Output of a DFT surrogate for real and hypothetical materials (not calculations).

Calculations on amorphous Tb0.6Zn0.4O0.79N0.34 on 4H-SiC with ML-r2SCAN with hybrid band edges (remark: a learned potential made the glass; this method failed a lab check; 4f levels left out) yield a conduction-band offset ΔEc (Tb0.6Zn0.4O0.79N0.34 relative to 4H-SiC) of -0.8 eV.
With ML-HSE06 + spin-orbit coupling, we obtain for In0.125Ga0.875As/In0.125Al0.5625Ga0.3125Sb on GaAs(001) (remark: this method failed a lab check) a valence band discontinuity ΔEv (positive if higher in In0.125Ga0.875As) of -0.9 eV.